Surrogate-model predictions

ML-r²SCAN+rVV10 run on SrZn₂As₂(101̄1) [P3̄m1] grown on PbS(100) [Fm3̄m] finished: work of separation (WoS) = 0.8 J m-2
ML-r²SCAN+rVV10 run on Cu(100) [Fm3̄m] grown on Re(0001) [P6₃/mmc] finished: work of separation (WoS) = 4 J m-2